Surrogate-model predictions

Fm-3m Au (110) on a Cmc2_1 BaZnF4 (010) substrate by ML-estimated r2SCAN+rVV10 (remark: this method failed a lab check: work of separation) → work of separation 0.48 J/m²
P4/nmm Bi2OS2 (001) on a Fdd2 PtF4 (100) substrate by ML-estimated r2SCAN+rVV10 → work of separation 1.15 J/m²
Fm-3m HoS(100) on I4122 CdAs2(100) by ML-estimated r2SCAN+rVV10 (remark: this method failed a lab check: work of separation) → work of separation 1.05 J/m²
P6_3/mmc PtSn (10-10) on a P6_3/mmc Ta2AlC (0001) substrate by ML-estimated r2SCAN+rVV10 → work of separation 3.36 J/m²
P-6m2 MoP (10-10) on an Im-3m Mo (110) substrate by ML-estimated r2SCAN+rVV10 → work of separation 4.58 J/m²
P-31c Ti6O (0001) on a P6_3/mmc Na3P (0001) substrate by ML-estimated r2SCAN+rVV10 (remark: this method failed a lab check: work of separation) → work of separation 1.15 J/m²
P4_2/mnm TaO2 (100) on a R-3m RbSmS2 (10-14) substrate by ML-estimated r2SCAN+rVV10 (remark: this method failed a lab check: work of separation) → work of separation 0.62 J/m²
Li (110) coating on W5Si3 (101) by ML-estimated r2SCAN+rVV10 (remark: this method has passed no lab check, and failed one on pairs that react) → work of separation 2.31 J/m²
Pnma NiGe(001) on P63/mmc Hf(0001) by ML-estimated r2SCAN+rVV10 → work of separation 4.09 J/m²
P6_3/mmc Ru2B3 (10-11) on a P6_3/mmc AlTi4N3 (0001) substrate by ML-estimated r2SCAN+rVV10 → work of separation 5.77 J/m²
Pm-3m PrCd (111) on a P6/mmm CoSn (20-21) substrate by ML-estimated r2SCAN+rVV10 → work of separation 2.43 J/m²
Fm-3m Rh (111) on a Fd-3m LaNi2 (100) substrate by ML-estimated r2SCAN+rVV10 → work of separation 3.86 J/m²
P-6m2 MoP (10-11) on a Fm-3m Yb (110) substrate by ML-estimated r2SCAN+rVV10 → work of separation 2.39 J/m²
Fm-3m ThP (100) on a Pmmn Cu3Ge (001) substrate by ML-estimated r2SCAN+rVV10 → work of separation 2.16 J/m²
P2/c ScNbO4 (010) on a Fd-3m Y2Ti2O7 (100) substrate by ML-estimated r2SCAN+rVV10 → work of separation 1.47 J/m²
R32 Ni3S2(10-11) on P42/mnm MgF2(110) by ML-estimated r2SCAN+rVV10 (remark: this method failed a lab check: work of separation) → work of separation 0.34 J/m²
Pm-3m CoAl(110) on Pm-3m TlCl(110) by ML-estimated r2SCAN+rVV10 (remark: this method failed a lab check: work of separation) → work of separation 0.66 J/m²
Pt (111) coating on ZrSi (210) by ML-estimated r2SCAN+rVV10 (remark: this method has passed no lab check, and failed one on pairs that react) → work of separation 4.68 J/m²
I4/mcm TiSb2(101) on Pnma Cr3C2(001) by ML-estimated r2SCAN+rVV10 → work of separation 3.18 J/m²
Pm-3m YZn(100) on Fd-3m NdPt2(110) by ML-estimated r2SCAN+rVV10 → work of separation 3.53 J/m²
I4/mcm CuAl2 (110) on a Fm-3m PaAs (100) substrate by ML-estimated r2SCAN+rVV10 → work of separation 1.85 J/m²
I4/mmm MoSi2(001) on P63/mcm Nb5N6(10-10) by ML-estimated r2SCAN+rVV10 → work of separation 3.24 J/m²
Pm-3m BaSnO3 (100) on a Fm-3m LiH (100) substrate by ML-estimated r2SCAN+rVV10 → work of separation 1.62 J/m²
Pm-3m ThRh3(100) on Fm-3m Ac(111) by ML-estimated r2SCAN+rVV10 → work of separation 4.21 J/m²